Rough figures, taken from calculations and perturbed at random.

Approximate r²SCAN with hybrid band edges puts the conduction band offset E_c(Y0.5Zr0.5O1.5N0.17) − E_c(GaN) for a GaN channel with an a-Y0.5Zr0.5O1.5N0.17 dielectric (remark: a learned potential made the glass; this method failed a lab check: barrier for electrons) at about 1.25 eV.
Within the approximate r2SCAN meta-GGA approximation, the acceptor ionization energy (0/−) for a carbon-on-silicon antisite defect paired with substitutional fluorine on the carbon site in 4H-carborundum takes the value about 2.60 eV.
This section concerns substitutional sulfur on the nitrogen site paired with a nitrogen vacancy defect in aluminium nitride, whose acceptor ionization energy (0/−) in approximate PBE0 is 5.22 eV.
Modelling substitutional gallium on the aluminum site paired with interstitial oxygen in sapphire (aluminium oxide) (remark: some electrons of Ga_Al–O_i(-4) may be the host's own; Ga_Al–O_i(-4) may not be converged) with approximate HSE06 hybrid DFT, one finds that the metastable (3−/4−) CTL below the CBM is about 1.36 eV.
With approximate r²SCAN+rVV10, the separation work for a CoAl(110) coating on LiAlO2(100) (remark: this method failed a lab check: a work of adhesion's change between two substrates) is 0.56 J/m^2.
For the (0 0 1) in-plane migration barrier for migration of the titanium interstitial in beryllia (P63mc, wurtzite, +2 charge state, unpaired electrons: 2), the approximate HSE06 hybrid DFT value is about 1.41 eV.
Q: What is the approximate HSE06 hybrid DFT binding energy for neutral pair from neutral constituents (positive if bound) for substitutional silicon on the aluminum site paired with interstitial hydrogen in alpha-aluminium oxide (R-3c)? A: about 3.03 eV.
This section concerns substitutional phosphorus on the selenium site paired with substitutional phosphorus on the selenium site in 2H-tungsten(IV) selenide (remark: P_Se–P_Se(0) has its parts in two layers), whose binding energy for p-type limit, E_F = E_v (positive if bound) in approximate HSE06 hybrid DFT is 0.10 eV.
In the case of Bi on Ge's site next to interstitial F in diamond-cubic Ge (Fd-3m), the binding energy for neutral pair from neutral constituents (positive if bound) from approximate HSE06 hybrid DFT is about 1.4 eV.
Property: binding energy for neutral pair from neutral constituents (positive if bound); system: Be on B's site next to C on As's site in cubic BAs (F-43m) (remark: Be_B–C_As(0) may not be converged); approximate HSE06 hybrid DFT value: about 0.2 eV.
